These calculated values have been blurred a little, so none is exact.

The approximate r2SCAN with HSE06 band edges hole barrier height for MoIr3 on GaN(000-1) (remark: this method failed its lab check) is 0.87 eV.
Within approximate r2SCAN (VASP, relaxed), the segregation energy E_seg from the bulk for Sn for Si in the film (site 22, with 8 Ti and 2 Si as neighbours) at a contact of amorphous Ti0.50Si0.50 on Si, wide sample 4 comes to about 0.51 eV.
If approximate r2SCAN meta-GGA is used for the GaAs/Ge(110) heterojunction with Te replacing an interfacial Ge atom (1.46 x 10^14 cm^-2), the resulting ΔE_seg (bulk Ge → interface) is -0.15 eV.
The approximate r2SCAN meta-GGA number for the upper-bound estimate of the three-dimensional migration energy barrier of Pt migration by the interstitial mechanism in HfSiO4 (I41/amd, zircon-type, charge +2) is about 2.42 eV.
For Fm-3m Cu(111) on C2/c Y2SiO5(20-1) (remark: this method failed a lab check: a barrier's change between two metals on one substrate), approximate r2SCAN+rVV10 with HSE06 band edges gives the electron barrier height as about 2.68 eV.
Estimated upper limit on E_mig for (1 0 0) in-plane diffusion for Sb migration by the interstitial mechanism in Al2O3 (C2/m, θ-phase, charge +5) (approximate r2SCAN meta-GGA): about 3.24 eV.
This section concerns a PdSe₂/MoSe₂ heterobilayer (remark: this method failed a lab check: barrier for holes), whose ΔE_v (MoSe₂ relative to PdSe₂) in approximate r2SCAN+rVV10 with HSE06 band edges is about 0.3 eV.
For reference, the approximate r2SCAN+rVV10 with HSE06 band edges ΔE_v (PtSe₂ relative to HfNI) for HfNI on PtSe2 (remark: this method failed a lab check: barrier for holes) is -0.22 eV.
Here the ΔE_c (In₀.₅Al₀.₅As relative to In₀.₅Ga₀.₅As) for the interface between In₀.₅Al₀.₅As and the In₀.₅Ga₀.₅As(001) substrate is given by approximate r2SCAN meta-GGA as about 0.61 eV.
